{"compound": "BaPd2Al3", "space_group": "No. 63", "method": "ML-DFT-r2SCAN", "bulk modulus divided by modulus of rigidity": 2.06}
{"compound": "La2IrIn", "space_group": "No. 194", "method": "ML-DFT-r2SCAN", "bulk modulus divided by modulus of rigidity": 3.48}
{"compound": "Si5Pt4", "space_group": "I4/mmm", "method": "ML-DFT-r2SCAN", "bulk modulus divided by modulus of rigidity": 3.61}
{"compound": "ZrNiBi", "space_group": "F-43m", "method": "ML-DFT-r2SCAN", "bulk modulus divided by modulus of rigidity": 2.71}